Machine-learning estimates for real and hypothetical materials (not simulated directly).

[ML-r²SCAN] CaSc₂In₂ [P4/mbm]: states at the Fermi level = 0.598 per eV per atom